CuZn(110) in contact with Al₂SiO₅(101) by ML-r²SCAN+rVV10 with HSE06 band edges => electron barrier 2.83 eV
Ag(111) in contact with NaTaO₃(001) by ML-r²SCAN+rVV10 with HSE06 band edges => electron barrier 0.27 eV
Sr(001) on BaSO4(001) (baryte structure) by ML-r²SCAN+rVV10 with HSE06 band edges => electron barrier 1.76 eV
Ag(111) in contact with ZnAl₂O₄(001) by ML-r²SCAN+rVV10 with HSE06 band edges => electron barrier 2.54 eV
Pt₃Sn(111) in contact with LaPO₄(001) by ML-r²SCAN+rVV10 with HSE06 band edges => electron barrier 3.88 eV
Pt₃Sn(111) in contact with K-terminated KMgF₃(001) by ML-r²SCAN+rVV10 with HSE06 band edges => electron barrier 5.56 eV
Rh(001) in contact with K-terminated KMgF₃(001) by ML-r²SCAN+rVV10 with HSE06 band edges => electron barrier 5.71 eV
Cu(001) in contact with CaTiO₃(100) by ML-r²SCAN+rVV10 with HSE06 band edges => electron barrier 0.18 eV